an ML model of a learned potential gives a-Ti₀.₇Si₀.₂₅Ta₀.₀₅O₁.₀₁₂N₀.₆₇₅ a dens. of 4.3 g/cc.

ML-DFT (r2SCAN) predicts that GaSe₂O₆ (space group P4₂/mnm) has a modulus of elasticity in shear of 49 GPa.

ML-DFT (r2SCAN) gives Ni₈Pt₂Sb (space group C2/m) a plasma frequency ωp of 3.9 eV.

ML-HSE06 + SOC gives the interface of InₓGa₁₋ₓAs (x = 0.8125) with InₓAl₁₋ₓAs (x = 0.1875) (substrate: GaAs(001)) (remark: this method failed a lab check) a valence-band edge of In₀.₈₁₂₅Ga₀.₁₈₇₅As above that of In₀.₁₈₇₅Al₀.₈₁₂₅As of 0.6 eV.